Machine-learning estimates, not calculations

When R-3m BaGeF6(11-20)/Fm-3m YN(100) is calculated with estimated r2SCAN+rVV10, the ideal work of separation is 0.8 J m⁻².
We ran estimated r2SCAN+rVV10 on Pm-3m YPd3(111) on Pnma SrCO3(001) (remark: this method failed a lab check: work of separation) and found that its ideal work of separation is 1.2 J m⁻².
We ran estimated r2SCAN+rVV10 on Fm-3m PbTe(100)/Pnma CaTiO3(001) and found that its ideal work of separation is 0.4 J m⁻².
We ran estimated r2SCAN+rVV10 on P4/nmm BiOBr(001) on P4/nmm SrHCl(001) and found that its ideal work of separation is 0.5 J m⁻².
We ran estimated r2SCAN+rVV10 on TiAl(101)/NiSi2(110) (remark: this method has passed no lab check, and failed one on pairs that react) and found that its ideal work of separation is 3.1 J m⁻².
When F-43m GaAs(111)A/P-3m1 SrMg2As2(0001) is calculated with estimated r2SCAN+rVV10, the ideal work of separation is 0.9 J m⁻².
When Pmmn Cu3Al(100)/P6/mmm YCu5(0001) is calculated with estimated r2SCAN+rVV10, the ideal work of separation is 3.3 J m⁻².
When Fm-3m NaCl(100)/I-43m Ca4Al6O13(100) is calculated with estimated r2SCAN+rVV10, the ideal work of separation is 0.6 J m⁻².